Estimates, from a fitted model

Caption: Na<sub>2</sub>Si<sub>2</sub>MgO<sub>6</sub> unit cell. ML-estimated Debye temperature Θ_D: 630 K.

Caption: CuNiGeS4 unit cell. ML-estimated bandgap: 0.52 electron volts.

Caption: SrSmSe<sub>3</sub>Cu unit cell. ML-estimated indentation hardness: 2.55 GPa.

Caption: Zr<sub>2</sub>Ho<sub>2</sub>O<sub>7</sub> unit cell. ML-estimated polycrystalline shear modulus: 84 GPa.

Caption: SrSnAs<sub>0.05</sub>Sb<sub>0.95</sub> unit cell. ML-estimated Young modulus: 46.5 GPa.

Caption: Sr<sub>2</sub>HfO<sub>4</sub> unit cell. ML-estimated polycrystalline shear modulus: 72 GPa.

Caption: Ga<sub>0.71</sub>Zn<sub>0.3</sub>P<sub>0.7</sub>S<sub>0.29</sub> unit cell. ML-estimated bandgap: 2.6 electron volts.

Caption: Co8As3P4H3O27 unit cell. ML-estimated volume per atom: 11.5 Å^3.